About these data: all values are estimated by a machine-learned model of the named method and are neither calculated nor measured. Some random noise has been added.

Our ML-r2SCAN+rVV10 estimate of the work of separation (relaxed separated slabs minus the joined interface, per unit area, with the impurity on its preferred side) for Li(110) deposited over H at a dose of 5.0e14 cm^-2 on ZnO(10-10) (remark: this method failed a lab check: a work of adhesion's change between two substrates) is 1.7 J/m^2.
The E_bind (positive means attraction) for neutral pair from neutral constituents for interstitial cobalt neighboring interstitial hydrogen in 2H-MoS₂, according to ML-HSE06, is 1.2 eV.
Modelling Si-site Y complexed with Ge-site Be in zinc-blende SiGe (an ordered alloy) with ML-HSE06, one finds that the pairing energy (neutral pair from neutral constituents, energy cost of separating the pair) is 2.1 eV.
We consider the Ti(0001)/ZnF2(100) junction incorporating 11.0 atoms/nm² of S (remark: not checked against measurements), for which the ML-r2SCAN relaxed separation work is 0.6 J/m^2.
Based on ML-r2SCAN+rVV10, the interfacial work of separation (both surfaces relaxed, impurity retained by the one that binds it more strongly) for the In(101)/B-terminated TaB2(0001) interface with Cr at 12.1 atoms per nm² (remark: this method has passed no lab check, and failed one on pairs that react) is estimated at about 3.13 J/m^2.
Within ML-HSE06, the sequential binding energy (energy with which the preformed neutral cluster holds one further neutral interstitial) for one Sc atom in an interstitial position held at the dopant-decorated vacancy AsV in diamond cubic Si (Fd-3m) comes to about 3.5 eV.
Within the ML-HSE06 approximation, the Eb (energy released on pairing) for neutral defects for the complex formed by the Na interstitial and a Re-on-La substitution (Na_{i}–Re_{La}) in hexagonal lanthanum sesquioxide takes the value 1.87 eV.
The short answer is that the ML-HSE06 pair binding energy for neutral pair from neutral constituents (positive means attraction) for the Cl interstitial neighboring substitutional F on the O site in rhombohedral perovskite LaAlO3 is 4.7 eV.
In this work, the pairing energy (positive means attraction) for neutral pair from neutral constituents for a substitutional Bi atom neighboring a substitutional Na atom in silicon at the ML-HSE06 level is 1.9 eV.
For a system consisting of fluorine on a lattice site paired with gallium on a lattice site (F_Si–Ga_Si) in Si, the ML-HSE06 E_b (energy released on pairing) for neutral pair from neutral constituents is 1.7 eV.
The value we adopt for the ML-HSE06 Eb (positive means attraction) for neutral pair from neutral constituents of the N_{i}-Co_{Mo} associate in molybdenite (MoS2) (P63/mmc) is 2.13 eV.
As for a film of Cu(001) on SnO(001) with 7.0 atoms/nm² of O at the interface (remark: this method failed a lab check: a work of adhesion's change between two substrates), the relaxed film-substrate work of separation with ML-r2SCAN+rVV10 comes out at 1.5 J/m^2.
In this work, the relaxed adhesion energy (work per area to split the interface, minimized over which surface keeps the impurity) for the Ag(001)-on-VC(001) interface carrying 2.6 atoms/nm² of S (remark: this method has passed no lab check, and failed one on pairs that react) at the ML-r2SCAN+rVV10 level is 0.8 J/m^2.
ML-r2SCAN relaxed work of separation for the Mg(0001)/Ti2N(111) stack with 0.50 ML of C between the layers (remark: not checked against measurements): 2.14 J/m^2.
For a C–Cr defect pair (Cᵢ–Crᵢ) in zincblende Si₀.₅Ge₀.₅ (F4̄3m, compositionally ordered alloy), the ML-HSE06 E_bind (neutral defects, > 0 is attractive) is 1.8 eV.
